Estimated by a model fitted to DFT

When a Be-on-Al substitution neighboring a B-on-Al substitution (BeAl–BAl) in corundum (aluminium oxide) is calculated with ML-predicted HSE06 (remark: shallow levels aren't counted), the trap level E_t − E_v (+2/+1) is 0.6 eV.
We ran surrogate HSE06 on a W-on-Hf substitution neighboring a Na-on-Hf substitution (WHf–NaHf) in ferroelectric orthorhombic hafnium dioxide (remark: shallow levels aren't counted) and found that its trap level E_t − E_v (−4/−6) is 5.6 eV.
We ran surrogate HSE06 on a Be interstitial defect neighboring a S-on-N substitution (Be_i–S_N) in α-gallium(III) nitride (remark: shallow levels aren't counted) and found that its trap level E_t − E_v (+3/+1) is 2.82 eV.
We ran ML-HSE06 on a Cu interstitial defect neighboring an O vacancy (Cu_i–V_O) in α-quartz silicon dioxide in P3_221, no. 154 (remark: shallow levels aren't counted) and found that its trap level E_t − E_v (+4/+3) is 0.42 eV.
We ran surrogate HSE06 on a S-on-C substitution neighboring a La-on-Si substitution (SC–LaSi) in 4H-silicon carbide (remark: shallow levels aren't counted) and found that its trap level E_t − E_v (+2/+1) is 0.32 eV.
When a Be-on-Si substitution neighboring an Ag-on-Si substitution (BeSi–AgSi) in beta-silicon nitride in P6_3/m, no. 176 is calculated with ML-HSE06 (remark: shallow levels aren't counted), the trap level E_t − E_v (−2/−3) is 2.3 eV.
When a Re-on-Zr substitution neighboring a K-on-Hf substitution (ReZr–KHf) in monoclinic HZO (HfZrO4) in Pc, no. 7 (ordered alloy structure) is calculated with surrogate HSE06 (remark: shallow levels aren't counted), the trap level E_t − E_v (+2/0) is 1.18 eV.
We ran estimated HSE06 on Sn at a substitutional site neighboring Au at a substitutional site (SnSi–AuSi) in c-silicon (remark: shallow levels aren't counted) and found that its trap level E_t − E_v (0/−1) is 0.67 eV.
When a Zr interstitial neighboring a vanadium interstitial defect in baddeleyite (zirconium oxide) is calculated with estimated HSE06 (remark: shallow levels aren't counted), the trap level E_t − E_v (+2/+1) is 4 eV.
When an O-on-N substitution neighboring a Cl-on-N substitution (ON–ClN) in wurtzite aluminum nitride in P6_3mc, no. 186 is calculated with surrogate HSE06 (remark: shallow levels aren't counted), the trap level E_t − E_v (+1/−1) is 5.2 eV.